Estimated by a model fitted to DFT

* GaN, Sc substitutional on Ga neighboring an interstitial vanadium atom: ML-estimated DFT-HSE06 Eb for neutral pair from neutral constituents (> 0 is attractive) 0.49 eV
* 4H-SiC (P63mc), B on C's site next to interstitial Cr: ML-DFT-HSE06 Eb for (B_C-Cr_i)⁺¹ from B_C⁻¹ + Cr_i⁺² (> 0 is attractive) 1.96 eV
* sinoite (Si2N2O), Al substitutional on Si neighboring an interstitial Cl atom: estimated DFT-HSE06 Eb for (Al_Si-Cl_i)⁻² from Al_Si⁻¹ + Cl_i⁻¹ (> 0 is attractive) -0.27 eV
* Si, substitutional C atom neighboring an interstitial vanadium atom: estimated DFT-HSE06 Eb for (C_Si-vanadium_i)⁰ from C_Si⁰ + vanadium_i⁰ (> 0 is attractive) 0.26 eV
* ZnO, Si substitutional on Zn neighboring a Sr substitutional on Zn: ML-estimated DFT-HSE06 Eb for Fermi level at the conduction band minimum (> 0 is attractive) 0.16 eV
* c-In2O3, N substitutional on O neighboring an interstitial Na atom: estimated DFT-HSE06 Eb for Fermi level at the conduction band minimum (> 0 is attractive) 0.49 eV
* MgO, Ti substitutional on Mg neighboring an interstitial Li atom: ML-estimated DFT-HSE06 Eb for (Ti_Mg-Li_i)⁰ from Ti_Mg⁰ + Li_i⁺¹ + e⁻ (> 0 is attractive) 0.47 eV
* C (Fd-3m, No. 227), substitutional F atom neighboring a substitutional N atom: surrogate DFT-HSE06 Eb for Fermi level at the valence band maximum (> 0 is attractive) 0.28 eV
* GaAs, Zn substitutional on Ga neighboring an interstitial vanadium atom: ML-DFT-HSE06 Eb for Fermi level at the conduction band minimum (> 0 is attractive) 0.31 eV
* monoclinic ZrO2 (P21/c, No. 14), Ga substitutional on Zr neighboring an interstitial Ni atom: ML-DFT-HSE06 Eb for (Ga_Zr-Ni_i)⁺¹ from Ga_Zr⁻¹ + Ni_i⁺² (> 0 is attractive) 1.18 eV
* ZnTe, Y substitutional on Zn neighboring a Te vacancy: ML-estimated DFT-HSE06 Eb for (Y_Zn-V_Te)⁺³ from Y_Zn⁺¹ + V_Te⁺² (> 0 is attractive) -0.31 eV
* rhombohedral perovskite LaAlO3, W substitutional on La neighboring a La vacancy: ML-predicted DFT-HSE06 Eb for Fermi level at the conduction band minimum (> 0 is attractive) -0.57 eV